Neural-network predictions for known or invented materials:

YTiNbO$_{6}$ in P2$_{1}$/c, bromine in an interstitial position ($\mathrm{Br_{i}}$)
functional: ML-r2SCAN, against HSE06's band edges
min(E$_{T}$ − E$_{V}$, E$_{C}$ − E$_{T}$) for the deepest defect level: 2.26 eV

MgCdSi$_{2}$P$_{4}$ in I$\bar{4}$, hydrogen in an interstitial position ($\mathrm{H_{i}}$)
functional: ML-r2SCAN, against HSE06's band edges
min(E$_{T}$ − E$_{V}$, E$_{C}$ − E$_{T}$) for the deepest defect level: 0.56 eV